Machine-learning estimates, not calculations

| compound | symmetry | system | functional | result |
|---|---|---|---|---|
| 4H-SiC | P63mc | Al on Si's site next to interstitial Cr | surrogate HSE06 | binding energy E_b (energy cost of separating the pair) for (Al_{Si}-Cr_{i})^+1 from Al_{Si}^-1 + Cr_{i}^+2 1.42 eV |
| monoclinic HfO2 | P21/c | Ag on Hf's site next to Sn on Hf's site | estimated HSE06 | binding energy E_b (energy cost of separating the pair) for neutral defects 0.2 eV |